| Crystal | Theory | Remark | E_form [eV per atom] |
|---|---|---|---|
| SiAsTeSe glass (atomic ratio Si:As:Te:Se = 14:28:17:41) | ML-r²SCAN+D3 | a learned potential made the glass | -0.11 |
| GaSeS glass (atomic ratio Ga:Se:S = 11:78:11) | ML-r²SCAN+D3 | a learned potential made the glass | -0.07 |